Wherever a method is named below, the value is a machine-learned estimate of what it would give, not a calculation or measurement. Some random noise has been added.

Applied to one Mg atom in place of a host Si atom at the Si(110) face beneath a layer of Zr3Cu4Si2 (remark: an idealized interface), ML-r2SCAN gives the segregation energy (best interface site versus semiconductor bulk, negative values favour pile-up) as -2.5 eV.
[ML-r2SCAN] The segregation energy (dopant energy at the best interface site minus that inside the semiconductor) for Bi on a host lattice site at an interface site in the ScRh3/Si(110) stack (remark: an idealized interface) is about -1.61 eV.
The interfacial segregation energy (energy at the preferred interface site, taking the semiconductor interior as zero) for Co on Ge(110) with the Ru interstitial at the interface (remark: an idealized interface), according to ML-r2SCAN, is -3.11 eV.
The table lists the ML-r2SCAN best-site segregation energy (interface minus semiconductor interior) for a single Be atom replacing Si at the plane of contact between CoSi and Si(110) (remark: an idealized interface) as -1.90 eV.
For the Ga-on-Si substitution sitting between the Zn film and the Si(110) surface (remark: an idealized interface), the energy of segregation (dopant at the optimal interface site minus dopant in the semiconductor) expected from ML-r2SCAN is about -0.8 eV.
ML-r2SCAN bulk-to-interface segregation energy for the amorphous Ta0.6Si0.4O2.3/Si(001) interface with one Al atom in an interstitial position (remark: an idealized interface; a learned potential made the glass): -3.22 eV.
The entry for Hf3Si2 on Si(111) with a single Ta interstitial at the interface (remark: an idealized interface) records the ML-r2SCAN solute segregation energy (energy with the dopant at its preferred interface site less that with it in the semiconductor) as -2.8 eV.
Method: ML-r2SCAN; property: segregation energy (final minus initial energy as the dopant leaves the semiconductor interior for the best interface site); structure: the B_i defect at an interface site in the Mg/Si(110) stack (remark: an idealized interface); value: -2.97 eV.
The ML-r2SCAN number for the segregation energy (energy change on moving the dopant from inside the semiconductor to its most stable interface site) of substitutional As on the Si site at the Mo2C/Si(110) interface (remark: an idealized interface) is about -1.08 eV.
Method: ML-r2SCAN; property: segregation energy per atom (most stable interface position minus a position inside the semiconductor); structure: Cu at an interstitial site where ZrMo2 meets Si(110) (remark: an idealized interface); value: about -2.3 eV.
Density functional theory with ML-r2SCAN puts the interface segregation energy (lowest-energy interface site minus semiconductor bulk site) for a substitutional P atom at the interface that Si(110) forms with V3Ge (relaxed from COD 1538974) (remark: an idealized interface) at -1.6 eV.
With the ML-r2SCAN functional, the interface segregation energy for YH2 (relaxed from COD 9009050) on Si(001) with Ni at an interstitial site at the interface (remark: an idealized interface) works out to about -0.9 eV.
According to ML-r2SCAN, the segregation energy for a single Ta interstitial at the buried interface of Co-covered Si(001) (remark: an idealized interface) equals about -2.4 eV.
Here the segregation energy (minimum dopant energy over interface sites minus its energy within the semiconductor) for Sr on Si(111) with interstitial F at the interface (remark: an idealized interface) is given by ML-r2SCAN as -4.8 eV.
Based on ML-r2SCAN, the segregation energy (dopant energy at the best interface site minus that inside the semiconductor) for a single P atom replacing Ge sitting between the PtGa2 film and the Ge(111) surface (remark: an idealized interface) is estimated at -1.7 eV.
The value we adopt for the ML-r2SCAN dopant segregation energy (best interface site relative to the semiconductor interior, negative if the interface is preferred) of an interface between K and Si(111) containing a substitutional B atom (remark: an idealized interface) is about -0.06 eV.
ML-r2SCAN puts the interface segregation energy for Nb3Ga2 on Si(110) with an extra O atom between lattice sites at the interface (remark: an idealized interface) at about -0.7 eV.
